# Surrogate-model predictions

Within ML-r²SCAN+rVV10, amorphous In2O3-WO3-P2O5-Ta2O5 (molar ratio 52:40:4:4) (remark: a learned potential made the glass) is found to have a density of 6.71 g/cm^3.

cubic NdSe(100) on a β-Mo2N(001) substrate was studied in ML-r²SCAN+rVV10 (remark: this method failed a lab check), where its work of separation (WoS) equals 1.72 J/m².

The (010) surface of Mn5Sb3 [Pbam] was studied in ML-r2SCAN, where its WF equals 4.25 eV.

CaTh13AgS13 [#146] was studied in ML-r²SCAN+rVV10, where its estimated energy band gap equals 0.00 eV.